Estimates, from a fitted model

For each compound: ML-estimated formation energy [eV/at.]; ML-estimated incompressibility [GPa]; ML-estimated Young's modulus [GPa]; ML-estimated thermal conductivity [W/(m K)]; ML-estimated highest phonon frequency [THz]
As3 B4 Mg4 O22 Tl3 = -2.08 88 114 3.1 36.4
Ca1 F4 Pd1 = -2.85 79 88 2.9 15.6
MnPbO3 = -1.62 91 130 2.3 18.4
Na6Pr2S4O11 = -2.24 52 66 1.4 28.0
cubic TbP0.3N0.7 (Fm-3m) = -1.72 136 214 4.4 11.3
Ag4 Cl2 Mn1 O2 = -0.81 62 35.7 0.77 13.9
orthorhombic rubidium calcium tribromide (RbCaBr3) (Pnma) = -2.29 17.4 22.7 0.76 6.32
Al5Cu2 = -0.15 104 136 80 10.6
Ga1.94Cu0.06S2.95 = -1.00 49.7 65 2.9 12.2
YRe2 = -0.19 209 172 14 7.54
Cs1 Lu1 O2 = -2.96 90 125 2.2 14.7
Al3 Sr1 = -0.26 52 80 21 10.1
Ce0.82Nd0.18O1.85 = -3.79 186 206 6.5 16.1
NB2 = -0.68 148 339 90 45.6
Mg2 Se8 Si3 = -0.86 33.7 42.9 1.9 15.0
caesium tungstate (Cs2WO4) = -2.35 22.3 22.9 1.1 27.3